Estimates, from a fitted model

compound | ML-estimated longitudinal sound velocity [km/s]
HfSiMo is 5.7
Ca3ZnSi2B2O11 is 7.7
Ca0.9Sr0.1Co1.86As2 is 4.67
Sr3Cr2(GeO4)3 is 6.4
Cd3Ga2O12Si3 is 6.6
Sr2Ge0.96C0.04 is 3.57
KNaCrO4 is 4.32
Yb0.6Tb0.4Co2P2 is 5.8
K0.9Rb0.1As is 3.11
TaRu0.611C0.329 is 5.4
Mg2Si0.79Sn0.19Zn0.01Sb0.01 is 6.9
SiW2 (Pbcn, No. 60) is 5.4
Ni3Sb2Te2 is 3.59
KMg3MnP3 is 5.6
Y2TeSe2 is 3.97
Cr1.9Ga0.1O3 is 8.3
LuNi0.85Co0.15Sb is 4.45
Sn0.97Si0.03 is 3.33
W0.75Mo0.25S3 is 3.18
LuNi0.83Co0.17Sb is 4.45
Na2Ga2GeSe6 is 3.02
LuNi0.99Co0.01Sb is 4.46
B4Si is 12.1
Mg3S (I-4, No. 82) is 6.1
Rb5Cr6Ga3H2O26 is 3.93
YFe3NiSb7 is 4.46
CsIn0.47Mo1.53O6 is 3.42
Cu2.9Ag0.1SbSe4 is 3.92
Hf0.2Zr0.8O2 is 6.9
C2/c Ba3(GeAl2)2 is 4.29
Yb3O is 2.97
TaFeP is 6.1